Estimates for ideal, clean interfaces

When Pm-3n Nb3Pt(111) on P63/mmc CuS(0001) is calculated with ML-predicted r2SCAN+rVV10, the separation work is 4.29 J m⁻².

When HfH₂(101) (I4/mmm)/Nb₅Se₄(110) (I4/m) is calculated with ML-predicted r2SCAN+rVV10, the separation work is 1.46 J m⁻².

We ran ML-predicted r2SCAN+rVV10 on P63/mmc CrSb(0001) on Fm-3m Rb2PtCl6(111) (remark: this method failed a lab check: work of separation) and found that its separation work is 1.34 J m⁻².

We ran ML-predicted r2SCAN+rVV10 on YbIn(110) (Pm3̄m)/Nb₃B₄(001) (Immm) and found that its separation work is 3.2 J m⁻².

We ran ML-predicted r2SCAN+rVV10 on Ti₂GaC(0001) (P6₃/mmc)/NbRh₃(100) (Pm3̄m) and found that its separation work is 5.7 J m⁻².

When Pm-3m Fe4N(110) on R-3m Sb2Te3(0001) is calculated with ML-predicted r2SCAN+rVV10 (remark: this method failed a lab check: work of separation), the separation work is 1.78 J m⁻².

When Pm-3m PrHg(110) on I41md NbP(103) is calculated with ML-predicted r2SCAN+rVV10, the separation work is 2.14 J m⁻².

We ran ML-predicted r2SCAN+rVV10 on MgH₂(101) (P4₂/mnm)/Ba₂PCl(0001) (R3̄m) and found that its separation work is 0.45 J m⁻².

When Y₃Ge₅(001) (Fdd2)/Ti₂GaC(0001) (P6₃/mmc) is calculated with ML-predicted r2SCAN+rVV10, the separation work is 3.47 J m⁻².

When a Sn(100)/Li₂O(110) (antifluorite structure) stack is calculated with ML-predicted r2SCAN+rVV10 (remark: this method failed a lab check: a work of adhesion's change between two substrates), the ideal work of separation (W_sep) is 0.68 J m⁻².

When Ti₃Al(0001) (P6₃/mmc)/PtAl(110) (P2₁3) is calculated with ML-predicted r2SCAN+rVV10, the separation work is 4.16 J m⁻².

We ran ML-predicted r2SCAN+rVV10 on Co₂FeAl(111) (Fm3̄m)/Ni₃N(0001) (P6₃22) and found that its separation work is 4.13 J m⁻².

We ran ML-predicted r2SCAN+rVV10 on Pd(111) (Fm3̄m)/Li₃P(101̄0) (P6₃/mmc) (remark: this method failed a lab check: work of separation) and found that its separation work is 1.92 J m⁻².

We ran ML-predicted r2SCAN+rVV10 on Mo₃Ge(100) (Pm3̄n)/MoB(001) (I4₁/amd) and found that its separation work is 4.13 J m⁻².

We ran ML-predicted r2SCAN+rVV10 on a CuZn(110)/B-terminated W₂B(001) (CuAl2 structure) stack (remark: this method has passed no lab check, and failed one on pairs that react) and found that its ideal work of separation (W_sep) is 2.99 J m⁻².

When Cmcm BaPd(010) on P42/mnm MnF2(100) is calculated with ML-predicted r2SCAN+rVV10 (remark: this method failed a lab check: work of separation), the separation work is 1.23 J m⁻².

When an Ag(001)/Al₂O₃(112̄0) (corundum structure) stack is calculated with ML-predicted r2SCAN+rVV10 (remark: this method failed a lab check: a work of adhesion's change between two substrates), the ideal work of separation (W_sep) is 0.85 J m⁻².

When ZrTe(101̄0) (P6̄m2)/Zr₅Al₃C(101̄0) (P6₃/mcm) is calculated with ML-predicted r2SCAN+rVV10, the separation work is 1.71 J m⁻².

We ran ML-predicted r2SCAN+rVV10 on I4/mcm KInTe2(110) on P4mm PbTiO3(100) and found that its separation work is 0.53 J m⁻².

We ran ML-predicted r2SCAN+rVV10 on MgAu(111) (Pm3̄m)/CdBr₂(0001) (P6₃mc) [4H polytype] (remark: this method failed a lab check: work of separation) and found that its separation work is 0.36 J m⁻².

When Pnma PtSi(100) on I4/mcm CoSn2(110) is calculated with ML-predicted r2SCAN+rVV10, the separation work is 2.49 J m⁻².

When Pnma SrHfO3(010) on I4/mmm Ba2ZnN2(001) is calculated with ML-predicted r2SCAN+rVV10, the separation work is 2.92 J m⁻².

We ran ML-predicted r2SCAN+rVV10 on Li(110) (Im3̄m)/Cd₂GeAs₄(001) (Pnma) (remark: this method failed a lab check: work of separation) and found that its separation work is 1.19 J m⁻².

We ran ML-predicted r2SCAN+rVV10 on Fm-3m Rb2SnCl6(100) on P-421m BaS3(100) and found that its separation work is 0.31 J m⁻².

We ran ML-predicted r2SCAN+rVV10 on TiS₃(001) (P2₁/m)/ZrCoBi(100) (F4̄3m) and found that its separation work is 1.36 J m⁻².

We ran ML-predicted r2SCAN+rVV10 on Pm-3m PrHg(100) on Fm-3m TaN(100) and found that its separation work is 2.06 J m⁻².

We ran ML-predicted r2SCAN+rVV10 on NiB(111) (Cmcm)/GeTe(100) (Fm3̄m) (remark: this method failed a lab check: work of separation) and found that its separation work is 1.02 J m⁻².

When Ni₃Si(100) (Pm3̄m)/Na(110) (Im3̄m) is calculated with ML-predicted r2SCAN+rVV10, the separation work is 1.63 J m⁻².

When Ru(0001) (P6₃/mmc)/TmTl(111) (Pm3̄m) is calculated with ML-predicted r2SCAN+rVV10, the separation work is 3.15 J m⁻².

When I4/mcm W5Si3(110) on P-4m2 InGaP2(112) [zincblende (110)] is calculated with ML-predicted r2SCAN+rVV10 (remark: this method failed a lab check: work of separation), the separation work is 2.53 J m⁻².

We ran ML-predicted r2SCAN+rVV10 on Mo₂N(100) (I4₁/amd)/Fe₃Al(100) (Fm3̄m) and found that its separation work is 5.34 J m⁻².

We ran ML-predicted r2SCAN+rVV10 on PbTiO₃(100) (P4mm)/YSF(101̄0) (P6₃/mmc) and found that its separation work is 0.67 J m⁻².